| compound | symmetry | functional | estimated band gap [eV] |
|---|---|---|---|
| LiSn6H4O3Nb·H2O | P21/c | ML-DD-r²SCANH | 1.4 |